Estimates from a network trained on simulations for materials that may not exist (not first-principles results):

BiOF in bilayer form was studied in ML-r2SCAN+rVV10 (remark: this method failed a lab check), where its work of adhesion (Wad) equals 0.476 J/m². Within ML-r2SCAN+rVV10, GeBr₂ in bilayer form (remark: this method failed a lab check) is found to have a work of adhesion (Wad) of 0.206 J/m².